Estimated by a model fitted to DFT

estimated HSE06 predicts that an extra, interstitial Cu atom beside Cl at a N site in α-GaN has a binding energy (positive if they attract) (Cl_N(+2) + Cu_i(+1) → Cl_N–Cu_i(+3)) of -0.76 eV. ML-predicted HSE06 gives a complex of Si on the As site and interstitial Cu in zinc-blende GaAs a binding energy for Si_As(-1) + Cu_i(+1) → Si_As–Cu_i(0) of 0.55 eV. ML-predicted HSE06 predicts that a Sc atom occupying a Ga site paired with a Ga vacancy in β-Ga2O3 (C2/m) has a complex binding energy for total charge +1 of -0.49 eV. ML-HSE06 predicts that the Cl interstitial and interstitial Co on neighbouring sites in Si-I has a binding energy (positive if they attract) (between neutral defects) of 0.93 eV.